Estimated by a model fitted to DFT

ZnSe(110)/Li$_3$Sb(110) junction by ML-estimated r2SCAN+rVV10 -> ideal work of separation 0.6 J m-2
Cmcm ZrSi2(021) on Cmcm HfGe2(021) by ML-estimated r2SCAN+rVV10 -> ideal work of separation 3 J m-2
Cmcm HfTe5(010) on P63/mmc AlTi4N3(0001) by ML-estimated r2SCAN+rVV10 -> ideal work of separation 2.1 J m-2
Bi(01$\bar{1}$2)/RbBr(110) junction by ML-estimated r2SCAN+rVV10 (remark: this method failed a lab check: work of separation) -> ideal work of separation 0.2 J m-2
Pm-3m NdCd(110) on Pnnm InS(010) by ML-estimated r2SCAN+rVV10 (remark: this method failed a lab check: work of separation) -> ideal work of separation 2 J m-2
TiSi$_2$(010) [Cmcm]/TaC(100) junction by ML-estimated r2SCAN+rVV10 -> ideal work of separation 2.7 J m-2
Tl(0001)/rock salt-structured TaC(110) by ML-estimated r2SCAN+rVV10 (remark: this method has passed no lab check, and failed one on pairs that react) -> ideal work of separation 1.9 J m-2
Cu$_3$Au(111)/Ti-terminated tetragonal perovskite-structured PbTiO$_3$(100) by ML-estimated r2SCAN+rVV10 (remark: this method failed a lab check: a work of adhesion's change between two substrates) -> ideal work of separation 1 J m-2
film of Cu2ZnGeS4(001) [I-42m] on La3TaO7(100) [Cmcm] by ML-estimated r2SCAN+rVV10 -> ideal work of separation 1.2 J m-2
Nb$_2$AlC(10$\bar{1}$0)/MgCN$_2$(01$\bar{1}$2) junction by ML-estimated r2SCAN+rVV10 (remark: this method failed a lab check: work of separation) -> ideal work of separation 0.6 J m-2
ZnGeAs$_2$(101)/BaZrO$_3$(110) junction by ML-estimated r2SCAN+rVV10 -> ideal work of separation 0.8 J m-2
Pm-3m ScAl3(111) on R-3m PdCoO2(01-15) by ML-estimated r2SCAN+rVV10 -> ideal work of separation 3.6 J m-2